Estimates for ideal, clean interfaces

Within surrogate r²SCAN+rVV10, HfIr$_{3}$ (100)/GaP (110) (remark: this method failed a lab check: work of separation) is found to have a work of separation of 4.2 J m-2. P63/mmc Zr(0001) on Fd-3m YNi2(111) was studied in surrogate r²SCAN+rVV10, where its work of separation equals 3.3 J m-2. MgCu$_{2}$ (100)/HfIr$_{3}$ (100) was studied in surrogate r²SCAN+rVV10, where its work of separation equals 3.8 J m-2. YGa$_{2}$ (10$\bar{1}$1)/4H SiC (11$\bar{2}$0) was studied in surrogate r²SCAN+rVV10 (remark: this method failed a lab check: work of separation), where its work of separation equals 2.2 J m-2. Within surrogate r²SCAN+rVV10, Ag (100)/SrBi$_{2}$Ta$_{2}$O$_{9}$ (100) (remark: this method failed a lab check: work of separation) is found to have a work of separation of 0.8 J m-2. Within surrogate r²SCAN+rVV10, TiO2-terminated BaTiO$_{3}$ (001) covered by Ti (0001) (remark: this method failed a lab check: a work of adhesion's change between two substrates) is found to have a work of separation of 3.5 J m-2. YH$_{2}$ (111)/Ni$_{3}$Ge (111) was studied in surrogate r²SCAN+rVV10, where its work of separation equals 2.5 J m-2. LaOF (101)/Cs$_{2}$Se$_{3}$ (110) was studied in surrogate r²SCAN+rVV10, where its work of separation equals 0.4 J m-2. AlN (10$\bar{1}$0) covered by Sb (0001) was studied in surrogate r²SCAN+rVV10 (remark: this method failed its lab check), where its work of separation equals 0.7 J m-2. Within surrogate r²SCAN+rVV10, P-62m TaN(11-20) on Pnma SrCaSi(100) (remark: this method failed a lab check: work of separation) is found to have a work of separation of 1.5 J m-2. Within surrogate r²SCAN+rVV10, LaMg (100)/TiSi$_{2}$ (001) [Cmcm] is found to have a work of separation of 2.3 J m-2. Within surrogate r²SCAN+rVV10, YP (100)/ZrGe$_{2}$ (010) is found to have a work of separation of 1.6 J m-2. V$_{5}$Si$_{3}$ (100)/Ir (100) was studied in surrogate r²SCAN+rVV10, where its work of separation equals 6 J m-2. Cd (10$\bar{1}$1)/Nb$_{5}$Si$_{3}$ (110) was studied in surrogate r²SCAN+rVV10, where its work of separation equals 2.8 J m-2. TiSi (210)/tetragonal ZrO$_{2}$ (001) was studied in surrogate r²SCAN+rVV10 (remark: this method failed a lab check: work of separation), where its work of separation equals 1.8 J m-2. ScPt (111)/Sc$_{5}$Ge$_{3}$ (0001) was studied in surrogate r²SCAN+rVV10, where its work of separation equals 3.5 J m-2.